Calculated results with some random noise added

Compound	Space group	Case	Method	Remark	Result
cubic diamond (C)	-	P_C-P_C	approximate HSE06	P_C–P_C(0) has rearranged away from the named sites; the host may rearrange around P_C–P_C(0); P_C–P_C(-1) has rearranged away from the named sites; the host may rearrange around P_C–P_C(-1)	acceptor level (−/0) above E_v 3.88 eV
GaP	-	Zn_Ga-Vac_Ga	approximate HSE06	the host may rearrange around Zn_Ga–v_Ga(-2); Zn_Ga–v_Ga can rearrange into a lower defect; v_Ga can rearrange into a lower defect	complex binding energy (positive if bound) for Fermi level in the middle of the gap -0.33 eV
cuprite (Cu2O)	-	N_O-N_O	approximate HSE06	-	donor level (0/+) above E_v -0.01 eV
CaF2	Fm-3m	N migration by the interstitial mechanism, fluorite-type, charge -1, unpaired electrons: 2	approximate HSE06	-	energy barrier for three-dimensional migration 0.93 eV
HfO2	P21/c	Zr migration by the interstitial mechanism, monoclinic, charge +4	approximate r²SCAN	-	migration energy along [1 0 0] 2.12 eV
CdTe	-	H_i	approximate HSE06	-	transition level (−/+) above E_v 1.54 eV
ordered Hf0.5Zr0.5O2	Pc, monoclinic	O_i-O_i, ordered arrangement of the alloy atoms	approximate HSE06	-	transition level (0/2+) above E_v 1.11 eV
Si	-	pair made of Au on a lattice site and an interstitial vanadium atom	approximate HSE06	-	donor level (0/+) above E_v 1.04 eV
ZrSiO4	I4_1/amd, tetragonal	P_Si-Vac_O	approximate HSE06	-	transition level (+/3+) above E_v 2.59 eV
α-Al2O3	R-3c	F on O's site next to a vacancy of O	approximate HSE06	-	complex binding energy (positive if bound) for (F_O-Vac_O) (q = 0) formed from F_O (q = +1) + Vac_O (q = -1) 1.45 eV
ZnO	-	Ag_Zn-S_O	approximate HSE06	-	complex binding energy (positive if bound) for (Ag_Zn-S_O) (q = -1) formed from Ag_Zn (q = -1) + S_O (q = 0) -0.01 eV
rhombohedral LaAlO3	R-3c, rhombohedral	Hf_Al-Vac_O	approximate HSE06	-	complex binding energy (positive if bound) for (Hf_Al-Vac_O) (q = 0) formed from Hf_Al (q = +1) + Vac_O (q = 0) + e⁻ 0.48 eV
HfSiO4	I41/amd	La on Hf's site next to interstitial H	approximate HSE06	-	complex binding energy (positive if bound) for neutral pair from neutral constituents 6.12 eV
4H-SiC	-	B_Si-Ga_Si	approximate HSE06	-	complex binding energy (positive if bound) for (B_Si-Ga_Si) (q = -1) formed from B_Si (q = 0) + Ga_Si (q = -1) 0.37 eV
ZnTe	-	S hopping between interstitial positions, -2 charge state	approximate HSE06	-	energy barrier for three-dimensional migration 0.83 eV
zinc-blende Si0.5Ge0.5	-	P_Si-Vac_Ge, ordered arrangement of the alloy atoms	approximate HSE06	P_Si–v_Ge(-2) can rearrange into a lower defect; P_Si(+1) can rearrange into a lower defect; v_Ge(-3) can rearrange into a lower defect	complex binding energy (positive if bound) for (P_Si-Vac_Ge) (q = -2) formed from P_Si (q = +1) + Vac_Ge (q = -3) 1.69 eV
α-quartz SiO2	P3221	C on O's site next to F on O's site	approximate HSE06	C_O–F_O(+1) has rearranged away from the named sites; C_O–F_O(0) has rearranged away from the named sites	donor level (0/+) above E_v 1.67 eV
InP	-	N_P-P_In	approximate HSE06	-	complex binding energy (positive if bound) for (N_P-P_In) (q = +2) formed from N_P (q = 0) + P_In (q = +2) -0.57 eV
cubic In2O3	-	N_O	approximate HSE06	-	acceptor level (−/0) above E_v 2.11 eV
m-ZrO2	-	Si_Zr-Vac_O	approximate HSE06	-	complex binding energy (positive if bound) for (Si_Zr-Vac_O) (q = -1) formed from Si_Zr (q = -1) + Vac_O (q = 0) 1.08 eV
cubic BAs	F-43m, cubic	Vac_As-H_i	approximate HSE06	v_As–H_i(0) can rearrange into a lower defect; v_As–H_i can rearrange into a lower defect; v_As(0) can rearrange into a lower defect	complex binding energy (positive if bound) for Fermi level in the middle of the gap 3.77 eV
wurtzite BeO	P6_3mc, hexagonal	Vac_Be-Vac_O	approximate HSE06	-	acceptor level (−/0) above E_v 5.45 eV
2H-WS2	P63/mmc	C on S's site next to a vacancy of W	approximate HSE06	-	complex binding energy (positive if bound) for (C_S-Vac_W) (q = 0) formed from C_S (q = 0) + Vac_W (q = 0) 1.75 eV
AlN	-	Ca_Al-Ge_Al	approximate HSE06	-	double donor level (+/2+) above E_v 0.3 eV